# Surrogate-model predictions (not calculations)

Q: What does ML-DFT-r2SCAN give for MgNb2Ir2 (P4/mbm)?
A: The volume-normalised absorption cross-section of a small spherical particle in water over 400–700 nm is 10.4 μm²/μm³.

Q: What does ML-DFT-r2SCAN give for SrGa9NiSn21 (P4/mmm)?
A: The volume-normalised absorption cross-section of a small spherical particle in water over 400–700 nm is 7.22 μm²/μm³.

Task: estimate the ML-DFT-r2SCAN result for Zr4ScPt (P4/mcc).
Answer: volume-normalised absorption cross-section of a small spherical particle in water over 400–700 nm 16.3 μm²/μm³

Q: What does ML-DFT-r2SCAN give for TaNb3IrPd (P-6m2)?
A: The volume-normalised absorption cross-section of a small spherical particle in water over 400–700 nm is 11.1 μm²/μm³.

Task: estimate the ML-DFT-r2SCAN result for La3Y3Ge2Rh (P-62m).
Answer: volume-normalised absorption cross-section of a small spherical particle in water over 400–700 nm 16.0 μm²/μm³

Task: estimate the ML-DFT-r2SCAN result for SrScIr4 (F-43m).
Answer: volume-normalised absorption cross-section of a small spherical particle in water over 400–700 nm 11.0 μm²/μm³

Task: estimate the ML-DFT-r2SCAN result for Mg2GeCu4Zn (P4/mmm).
Answer: volume-normalised absorption cross-section of a small spherical particle in water over 400–700 nm 12.1 μm²/μm³

Task: estimate the ML-DFT-r2SCAN result for OWMo14 (Pmn21).
Answer: volume-normalised absorption cross-section of a small spherical particle in water over 400–700 nm 8.77 μm²/μm³

Q: What does ML-DFT-r2SCAN give for TiZn5Ga3Ir5Au4 (R-3m)?
A: The volume-normalised absorption cross-section of a small spherical particle in water over 400–700 nm is 15.7 μm²/μm³.

Q: What does ML-DFT-r2SCAN give for Y6CuGe12Pt2 (Pc)?
A: The volume-normalised absorption cross-section of a small spherical particle in water over 400–700 nm is 13.6 μm²/μm³.

Q: What does ML-DFT-r2SCAN give for Ag4In2Al (Cm)?
A: The volume-normalised absorption cross-section of a small spherical particle in water over 400–700 nm is 10.5 μm²/μm³.

Task: estimate the ML-DFT-r2SCAN result for La4PdGa (C2/c).
Answer: volume-normalised absorption cross-section of a small spherical particle in water over 400–700 nm 19.1 μm²/μm³

Q: What does ML-r2SCAN+rVV10 give for Sc4BeSb5 (Immm)?
A: The volume-normalised absorption cross-section of a small spherical particle in water over 400–700 nm is 12.4 μm²/μm³.

Task: estimate the ML-DFT-r2SCAN result for ZrZn17Ga6Ag5 (Pm).
Answer: volume-normalised absorption cross-section of a small spherical particle in water over 400–700 nm 8.00 μm²/μm³

Q: What does ML-DFT-r2SCAN give for CaSb3 (P4mm)?
A: The volume-normalised absorption cross-section of a small spherical particle in water over 400–700 nm is 12.6 μm²/μm³.

Q: What does ML-DFT-r2SCAN give for SrGa3Fe4Si21 (Cmmm)?
A: The volume-normalised absorption cross-section of a small spherical particle in water over 400–700 nm is 6.39 μm²/μm³.

Task: estimate the ML-DFT-r2SCAN result for Ca3RhN3 (P63/m).
Answer: volume-normalised absorption cross-section of a small spherical particle in water over 400–700 nm 10.4 μm²/μm³

Q: What does ML-DFT-r2SCAN give for VZn3Ga3 (R-3m)?
A: The volume-normalised absorption cross-section of a small spherical particle in water over 400–700 nm is 8.85 μm²/μm³.

Task: estimate the ML-r2SCAN+rVV10 result for Sr3ScSe4 (I4/mmm).
Answer: volume-normalised absorption cross-section of a small spherical particle in water over 400–700 nm 1.95 μm²/μm³

Q: What does ML-DFT-r2SCAN give for YLaNiCu (Amm2)?
A: The volume-normalised absorption cross-section of a small spherical particle in water over 400–700 nm is 19.4 μm²/μm³.

Q: What does ML-DFT-r2SCAN give for BaNi4Al8 (I4/mmm)?
A: The volume-normalised absorption cross-section of a small spherical particle in water over 400–700 nm is 12.9 μm²/μm³.

Q: What does ML-DFT-r2SCAN give for La2Pr7Ga4Si6Pt3 (I4/mmm)?
A: The volume-normalised absorption cross-section of a small spherical particle in water over 400–700 nm is 15.1 μm²/μm³.

Task: estimate the ML-DFT-r2SCAN result for WMo2Al8 (C2/m).
Answer: volume-normalised absorption cross-section of a small spherical particle in water over 400–700 nm 5.74 μm²/μm³

Q: What does ML-DFT-r2SCAN give for BaMn8Bi4 (I4/m)?
A: The volume-normalised absorption cross-section of a small spherical particle in water over 400–700 nm is 13.7 μm²/μm³.